Values estimated by a neural network for known or invented materials.

| Crystal | Space group | Theory | Density [g/cm³] |
|---|---|---|---|
| triclinic Sn<sub>7</sub>Ni<sub>3</sub> | P-1 | ML-r2SCAN | 8.03 |
| Mg2InSn8 | P4/mmm | ML-r2SCAN | 6.32 |
| hexagonal Ag<sub>6</sub>Y<sub>12</sub>TeAs<sub>4</sub>N | P-62m | ML-r2SCAN | 6.26 |
| Mg4Ta6ON12 | P212121 | ML-r2SCAN | 8.40 |